Estimates, from a fitted model

# ML-estimated total thermal conductivity [W/(m K)]; ML-estimated formation enthalpy [eV/atom]
Bi2S2Se: 1.02 -0.32
Mn3Si2In6: 8.3 -0.11
SrNiSb: 18.8 -0.73
Ga4Te3: 1.84 -0.40
Y2Ge2Te7: 0.92 -0.78
K4SiTe4: 0.71 -0.99
Tl3SbSe4: 0.360 -0.30
Y2TiO5: 4.87 -3.76
Na3FeP2: 2.86 -0.50
AgBiO2: 1.75 -0.85
Nb12Si3Au2Se14: 0.96 -0.82
NdOBiSe2: 1.42 -1.74
Ir0.84Co0.16O2 (P4_2/mnm): 58 -0.89
NaPt: 70 -0.26
FZnO: 3.98 -1.80
BrMgBi: 2.57 -0.91